Estimated by a model fitted to DFT

Compound, Theory, Remark, Result
ScPdSb(100) (F-43m) with an Ir3Ge7(100) (Im-3m) overlayer, ML-estimated r²SCAN+rVV10, this method failed a lab check: work of separation, separation work 2.1 J/m²
V(110) coating on Ti-terminated Ti2GaC(0001), ML-estimated r²SCAN+rVV10, "this method has passed no lab check, and failed one on pairs that react", ideal work of separation (W_sep) 4.7 J/m²
Ce(111) coating on Ta2Si(101), ML-estimated r²SCAN+rVV10, "this method has passed no lab check, and failed one on pairs that react", ideal work of separation (W_sep) 3.21 J/m²
Pd2Si(11-21) (P-62m) with a Na(100) (Im-3m) overlayer, ML-estimated r²SCAN+rVV10, -, separation work 1.44 J/m²
I-42d AgAlTe2(110) on Pnnm PtO2(010), ML-estimated r²SCAN+rVV10, -, separation work 1.58 J/m²
OsSi(110) (P213) with a Ni2B(101) (I4/mcm) overlayer, ML-estimated r²SCAN+rVV10, this method failed a lab check: work of separation, separation work 4.65 J/m²
Mg(0001) coating on BeAl2O4(101), ML-estimated r²SCAN+rVV10, this method failed a lab check: a work of adhesion's change between two substrates, ideal work of separation (W_sep) 1.25 J/m²
Cmcm TiSi2(010) on P-3m1 Rb2PtC2(10-10), ML-estimated r²SCAN+rVV10, this method failed a lab check: work of separation, separation work 0.55 J/m²
ScAl3N4(010) (Cm) [wurtzite (11-20)] with a MgMoN2(0001) (P63/mmc) overlayer, ML-estimated r²SCAN+rVV10, -, separation work 2.27 J/m²
I4/mcm Ta2B(101) on C2/m Gd3BiO3(100), ML-estimated r²SCAN+rVV10, this method failed a lab check: work of separation, separation work 2.91 J/m²
YB12(110) (Fm-3m) with an YIr2(110) (Fd-3m) overlayer, ML-estimated r²SCAN+rVV10, -, separation work 5.34 J/m²
Fm-3m Au(110) on Fm-3m ThSe(100), ML-estimated r²SCAN+rVV10, -, separation work 2.2 J/m²
Sb(0001) coating on polar orthorhombic hafnia-structured HfO2(100), ML-estimated r²SCAN+rVV10, this method failed a lab check: a work of adhesion's change between two substrates, ideal work of separation (W_sep) 0.36 J/m²
NiSi2(111) (Fm-3m) with a Ti3O(0001) (P-31c) overlayer, ML-estimated r²SCAN+rVV10, -, separation work 3.95 J/m²
Ag3AsS4(010) (Pmn21) with a NbN(10-10) (P-6m2) overlayer, ML-estimated r²SCAN+rVV10, this method failed a lab check: work of separation, separation work 0.56 J/m²
ThS2(001) (Pnma) with a Ga(100) (Cmce) overlayer, ML-estimated r²SCAN+rVV10, this method failed a lab check: work of separation, separation work 0.99 J/m²
Ni3Si(100) (Pm-3m) with a WN(0001) (P-6m2) overlayer, ML-estimated r²SCAN+rVV10, -, separation work 6.38 J/m²
MgPSe3(0001) (R-3) with a Ta2C(0001) (P-3m1) overlayer, ML-estimated r²SCAN+rVV10, this method failed a lab check: work of separation, separation work 2.8 J/m²
I4/mcm Mo2B(001) on Pm-3m MgAu(110), ML-estimated r²SCAN+rVV10, -, separation work 3.05 J/m²
LaOCl(001) (P4/nmm) with a ZrRu(100) (Pm-3m) overlayer, ML-estimated r²SCAN+rVV10, this method failed a lab check: work of separation, separation work 0.99 J/m²
Pmmn Cu3Ge(001) on F-43m GaP(100), ML-estimated r²SCAN+rVV10, this method failed a lab check: work of separation, separation work 1.56 J/m²
BaNb2O6(001) (C2221) with a DyCl3(001) (Cmcm) overlayer, ML-estimated r²SCAN+rVV10, -, separation work 0.44 J/m²
C2/m Nb2Se(001) on P6222 NbGe2(10-10), ML-estimated r²SCAN+rVV10, -, separation work 1.89 J/m²
PtGeSe(100) (Pca21) with a Na3OCl(100) (Pm-3m) overlayer, ML-estimated r²SCAN+rVV10, -, separation work 1.46 J/m²
R-3c AlF3(10-14) on P2/c MgWO4(010), ML-estimated r²SCAN+rVV10, -, separation work 0.98 J/m²
CaMoO4(101) (I41/a) with an Y3Ge4(001) (Cmcm) overlayer, ML-estimated r²SCAN+rVV10, this method failed a lab check: work of separation, separation work 1.11 J/m²
F-43m LiZnN(110) on Fm-3m ZrO2(110), ML-estimated r²SCAN+rVV10, -, separation work 2.86 J/m²
SrGa4(103) (I4/mmm) with a HgPo(100) (Fm-3m) overlayer, ML-estimated r²SCAN+rVV10, -, separation work 1.07 J/m²
YbPd(111) (Pm-3m) with a ZrRh3(111) (Pm-3m) overlayer, ML-estimated r²SCAN+rVV10, -, separation work 3.14 J/m²
Ag3AsS4(010) (Pmn21) with a CaZnF4(112) (I41/a) overlayer, ML-estimated r²SCAN+rVV10, -, separation work 0.49 J/m²
AlN(0001)B (P63mc) with an Au(111) (Fm-3m) overlayer, ML-estimated r²SCAN+rVV10, this method failed a lab check: work of separation, separation work 1.93 J/m²
LiO(11-20) (P63/mmc) with a Nb3Sn(100) (Pm-3n) overlayer, ML-estimated r²SCAN+rVV10, this method failed a lab check: work of separation, separation work 5.99 J/m²